These calculated values have been blurred a little, so none is exact

approximate hybrid DFT (HSE06) run on α-quartz germanium(IV) oxide, As_i migration, q=-1 finished: migration barrier (at least along [0 0 1]) = 1.29 eV